Estimated by a model fitted to DFT

Q: What does ML-estimated r2SCAN+rVV10 give for Ni3S2(21-31) on top of β-W(110)?
A: The work of separation is 3.53 J/m².

Task: estimate the ML-estimated r2SCAN+rVV10 result for I4/mcm Ta2B(001) on Pm-3m KZnF3(100) (remark: this method failed a lab check: work of separation).
Answer: work of separation 2.04 J/m²